{"compound": "Bi2Sb6SeO15", "space_group": "Pm", "method": "ML-r2SCAN meta-GGA", "transverse wave speed c_T [km s⁻¹]": 2.3}
{"compound": "Lu2Co3Si", "space_group": "P6_3/mmc", "method": "ML-r2SCAN meta-GGA", "transverse wave speed c_T [km s⁻¹]": 2.5}
{"compound": "lithium aluminum selenide", "space_group": "P4_2/m", "method": "ML-r2SCAN+rVV10", "transverse wave speed c_T [km s⁻¹]": 1.8}
{"compound": "Y2MnCuN", "space_group": "P-1", "method": "ML-r2SCAN meta-GGA", "transverse wave speed c_T [km s⁻¹]": 3.1}